Machine-learning estimates, not calculations

monoclinic ZrO2, 1NN complex of an interstitial Li atom with substitutional Si on the Zr site; estimated HSE06 (remark: shallow levels aren't counted); transition level for +1/-1 relative to the VBM: 4.55 eV
zinc-blende SiGe (space group F-43m), As on Ge's site next to P on Si's site, an ordered alloy; ML-estimated HSE06; pair binding energy (As_Ge(+1) + P_Si(+1) + 2 e⁻ → As_Ge–P_Si(0)): 0.44 eV
tetragonal SrTiO3, Fe atom at an interstitial site beside Fe at a Ti site; ML-HSE06; binding energy (positive if they attract) (between neutral defects): 2.78 eV
tungstenite (WS2) (space group P63/mmc), Ti at a site normally held by W and one Te atom in place of a host S atom side by side; ML-HSE06; binding energy (positive if they attract) (Te_S(0) + Ti_W(-1) → Te_S–Ti_W(-1)): 0.18 eV
polar orthorhombic HfO2, Lu_Hf-Mg_Hf pair; ML-predicted HSE06 (remark: shallow levels aren't counted); position of the +1/0 level above the VBM: 0.63 eV
zinc-blende ZnTe, nearest-neighbor pair of a Mn_i interstitial and a vacant Te site; ML-predicted HSE06; neutral-state association energy: 1 eV
beta-Ga2O3, single Ga vacancy immediately neighbouring Mo substituting for Ga; surrogate HSE06 (remark: shallow levels aren't counted); CBM-referenced depth of ε(+2/+1): 3.23 eV
diamond cubic Si (space group Fd-3m), vacancy of Si next to interstitial Fe; surrogate HSE06; complex binding energy, v_Si(-1) + Fe_i(+1) → v_Si–Fe_i(0): 2.1 eV
zinc-blende GaAs (space group F-43m), Te on As's site next to interstitial Cr; estimated HSE06; binding energy associated with Te_As(+1) + Cr_i(+1) → Te_As–Cr_i(+2): -0.27 eV
cubic BN, Cd_B substitution paired with Mg on the B site; estimated HSE06; binding energy (attraction positive) for Cd_B(+1) + Mg_B(0) → Cd_B–Mg_B(+1): 0.98 eV
3C-SiC, Ta(i) in charge state 0; surrogate HSE06; activation energy for migration: 1.86 eV
cubic In2O3, Si_In-Ti_In complex; estimated HSE06; binding energy for Si_In(+1) + Ti_In(+1) → Si_In–Ti_In(+2): -0.03 eV
β-Si3N4, La on Si's site next to interstitial O; estimated HSE06; complex binding energy for total charge -1: 1.15 eV
Y3Al5O12, interstitial Ni atom, q = +3, garnet; ML-r2SCAN; diffusion barrier: 0.96 eV
wurtzite ZnO, Cl_O-Si_Zn complex; surrogate HSE06; stabilization energy of the pair in Cl_O(+1) + Si_Zn(+2) → Cl_O–Si_Zn(+3): -1.72 eV
zinc-blende CdTe, F(Te) diffusing via V(Te) [+1]; surrogate HSE06; migration barrier: 1.71 eV
α-Al2O3, Y replacing an Al atom beside Sn substituting for Al; ML-predicted HSE06 (remark: shallow levels aren't counted); thermodynamic +1/-1 level above the valence band: 5.73 eV
crystalline InGaZnO4, with Ga and Zn ordered in rows, Si substituting for Ga next to the In vacancy; surrogate HSE06; binding energy for all-neutral constituents: 1.96 eV
AlAs (space group F-43m), He interstitial [0], zinc-blende; ML-estimated r2SCAN; rate-limiting migration barrier: 0.93 eV
YOF (space group R-3m), interstitial S with charge -2, rhombohedral; estimated r2SCAN; long-range migration barrier: 1.57 eV
ZB InP, Ga_P-Ta_In complex; ML-HSE06; binding energy evaluated at mid-gap: 1.24 eV
wurtzite AlN, Ta_Al-Ta_Al pair; ML-predicted HSE06; binding energy of the pair in charge state 0: 1.39 eV
CuAu-I ordered InGaAs2, nearest-neighbor pair of tin in place of one gallium atom and cadmium at an indium site, an ordered alloy; ML-predicted HSE06; energy released by the reaction Cd_In(-1) + Sn_Ga(+1) → Cd_In–Sn_Ga(0): 0.26 eV
α-quartz SiO2, Na atom occupying a Si site paired with Zn in place of one Si atom; ML-estimated HSE06; energy lowering upon pairing, Na_Si(-2) + Zn_Si(-2) → Na_Si–Zn_Si(-4): -1.53 eV
hexagonal La2O3 (space group P-3m1), Ta occupying one La site directly beside an extra H atom between lattice sites; ML-HSE06; binding energy of the -1 complex: 0.28 eV
wurtzite GaN, complex of Cd substituting for Ga and Na at an interstitial site at nearest-neighbour separation; surrogate HSE06; reaction energy gain for Cd_Ga(-1) + Na_i(+1) → Cd_Ga–Na_i(0): 0.63 eV
molybdenite (MoS2) (space group P63/mmc), 1NN complex of Ta occupying one Mo site with Ba at a site normally held by Mo; estimated HSE06 (remark: shallow levels aren't counted); -1/-2 level below the conduction band minimum: 0.54 eV